ML-DFT-r2SCAN gives Sr5Al6 (P-6m2) a R(633 nm) of 53.0 %.

ML-DFT-r2SCAN predicts that Ba3In4O9 (R3) has an elastic constant C11 of 191 GPa.